Calculated results with some random noise added

Q: What does approximate HSE06 give for N occupying one O site in the first coordination shell of La at a site normally held by Zr in baddeleyite (ZrO2) (remark: the host may rearrange around La_Zr–N_O(+6); La_Zr–N_O(+6) may not be converged; the host may rearrange around La_Zr–N_O(+5); La_Zr–N_O(+5) may not be converged)?
A: The ε(+6/+5) measured down from the conduction band edge is 5.25 eV.

Q: What does approximate HSE06 give for Zr on Hf's site in HfO2 in Pca21?
A: The transition level above valence band (0/-1) is 5.23 eV.

Task: estimate the approximate HSE06 result for the C_O-S_O pair in α-quartz SiO2 (remark: C_O–S_O(+3) may not be converged; the host may rearrange around C_O–S_O(+2)).
Answer: transition level above valence band (+3/+2) 0.35 eV

Q: What does approximate HSE06 give for the Si_B-V_B complex in h-BN in P63/mmc?
A: The transition level below conduction band (-1/-2) is 1.51 eV.

Q: What does approximate HSE06 give for a copper atom occupying a zinc site next to a zinc vacancy in wurtzite ZnO in P63mc?
A: The complex binding energy for total charge +1 is 0.39 eV.

Task: estimate the approximate HSE06 result for the Si_Ga-Si_Ga pair in zinc-blende GaAs.
Answer: binding energy evaluated at the valence band's top -0.26 eV

Q: What does approximate HSE06 give for the Al_Ti substitutional defect with F substituting for O as its nearest neighbour in anatase TiO2?
A: The transition level below conduction band (+1/0) is 2.45 eV.

Task: estimate the approximate HSE06 result for a single N atom replacing O with a single In vacancy as its nearest neighbour in crystalline InGaZnO4, with Ga and Zn ordered in rows.
Answer: (+1/0) level measured from the valence band maximum 2.35 eV

Q: What does approximate r2SCAN give for C interstitial in the -2 charge state in fluorite CaF2 (unpaired electrons: 2) (remark: In r2SCAN a form with the displaced host atom further from the guest, or the host further rearranged, lies up to 0.3 eV below the lowest compact form)?
A: The migration barrier (within the (1 1 1) plane) is 0.27 eV.

Q: What does approximate HSE06 give for the nearest-neighbour configuration of C substituting for Si and the Al-on-Si substitution in beta-SiC (remark: Al_Si(0) may not be converged)?
A: The association energy for Al_Si(0) + C_Si(0) → Al_Si–C_Si(0) is -0.02 eV.

Q: What does approximate HSE06 give for an Al atom occupying a Ge site paired with a vacancy on the O site in quartz-type GeO2?
A: The binding energy (positive if they attract) (Al_Ge(-1) + v_O(+2) → Al_Ge–v_O(+1)) is 1.76 eV.

Task: estimate the approximate HSE06 result for a complex of substitutional Al on the Si site and a single Ga atom replacing Si at nearest-neighbour separation in silicon.
Answer: defect-pair binding energy for Al_Si(-1) + Ga_Si(-1) → Al_Si–Ga_Si(-2) -0.69 eV

Q: What does approximate HSE06 give for the Sr_Hf-Y_Zr complex in Hf0.5Zr0.5O2 in hafnia's polar orthorhombic form, with Hf and Zr in alternate (001) planes (remark: the host may rearrange around Sr_Hf–Y_Zr(+1); the host may rearrange around Sr_Hf–Y_Zr(0))?
A: The +1/0 thermodynamic level (from VBM) is 0.78 eV.

Q: What does approximate HSE06 give for the Cl_O-Mg_Cu pair in cuprite Cu2O (remark: Cl_O–Mg_Cu can rearrange into a lower defect; the host may rearrange around Cl_O(-1))?
A: The energy released by the reaction Cl_O(-1) + Mg_Cu(0) → Cl_O–Mg_Cu(-1) is 0.56 eV.

Task: estimate the approximate r2SCAN result for Ca(i) in charge state +2 in WSe2 (bulk 2H) (remark: r2SCAN's barrier changed by -0.26 eV from the smaller supercell to the larger, so it may not be converged in the cell's size).
Answer: migration barrier (within the (0 0 1) plane) 1.55 eV

Q: What does approximate HSE06 give for Sc on Al's site next to a vacancy of N in wurtzite AlN?
A: The ε(-1/-2) above the valence band maximum is 5.37 eV.

Task: estimate the approximate r2SCAN result for the interstitial Cu atom [+2] in Sc2O3 in Ia-3 (bixbyite, unpaired electrons: 1).
Answer: diffusion barrier (in all three dimensions) 0.56 eV

Q: What does approximate HSE06 give for scandium hopping via vacancies in InP in F-43m (zinc-blende, on In's site, paired with a vacancy of In, charge -3)?
A: The migration energy (in all three dimensions) is 1.97 eV.

Q: What does approximate HSE06 give for Hf on La's site next to a vacancy of La in hexagonal La2O3?
A: The location of ε(+1/0) above the valence band edge is 1.05 eV.

Q: What does approximate HSE06 give for Mn on Ga's site next to P on N's site in wurtzite GaN?
A: The charge transition level (+2/+1) below the conduction band minimum is 2.78 eV.

Task: estimate the approximate HSE06 result for Ge on Y's site next to Hf on Y's site in bixbyite Y2O3.
Answer: binding energy (positive if they attract) (Fermi level at the host's own trapped hole's level) -0.15 eV

Task: estimate the approximate HSE06 result for the 1NN complex of Mg substituting for Al with the Ca-on-Al substitution in α-Al2O3 in R-3c.
Answer: energy released by the reaction Ca_Al(0) + Mg_Al(-1) → Ca_Al–Mg_Al(-1) 0.38 eV

Task: estimate the approximate HSE06 result for a missing La atom next to interstitial H in rhombohedral LaAlO3 in R-3c (remark: the host may rearrange around v_La–H_i(+2); a lower state of v_La–H_i(+2) may be missing).
Answer: complex binding energy with E_F at the valence band's top 2.06 eV

Q: What does approximate HSE06 give for B replacing a Ge atom next to Bi at a Ge site in diamond-cubic Ge in Fd-3m?
A: The binding energy (positive if they attract) (between neutral defects) is 1.32 eV.

Task: estimate the approximate HSE06 result for P at a site normally held by Si as a nearest neighbour of P at a site normally held by Si in zinc-blende SiGe (an ordered alloy) (remark: P_Si–P_Si can rearrange into a lower defect; P_Si(+1) can rearrange into a lower defect).
Answer: binding energy for E_F pinned at the conduction band's bottom -0.12 eV

Task: estimate the approximate HSE06 result for the nearest-neighbour configuration of a vacancy on the Cd sublattice and As occupying one Te site in zinc-blende CdTe in F-43m (remark: As_Te–v_Cd(+3) can rearrange into a lower defect; As_Te–v_Cd can rearrange into a lower defect; the host may rearrange around As_Te(+1)).
Answer: complex binding energy for total charge +3 2.45 eV

Q: What does approximate HSE06 give for sulfur migration by the interstitial mechanism in SnO2 in P42/mnm (rutile, charge +2)?
A: The kinetic barrier to long-range diffusion (along [0 0 1]) is 1.4 eV.

Task: estimate the approximate r2SCAN result for In_Al–V_Al pair in Al (fcc).
Answer: diffusion barrier (in all three dimensions) 1.24 eV

Task: estimate the approximate HSE06 result for Si in place of one Hf atom paired with Y on the Hf site in zircon-type HfSiO4.
Answer: depth of the -2/-3 level below the CBM 1.74 eV

Task: estimate the approximate r2SCAN result for Zr_Ni + V_Ni complex in NiSi in Pnma (orthorhombic).
Answer: migration barrier (along [0 1 0]) 2.05 eV

Task: estimate the approximate HSE06 result for Cl on S's site next to W on Mo's site in 2H-MoS2 in P63/mmc.
Answer: binding energy, neutral complex from neutral partners 0.05 eV

Q: What does approximate HSE06 give for Sn migration by the interstitial mechanism in LiTaO3 in R3c (rhombohedral, charge +4) (remark: In r2SCAN the search met a form with two or more host atoms on other elements' sites, 2.0 eV under the path's top)?
A: The diffusion barrier (in all three dimensions) is 3.6 eV.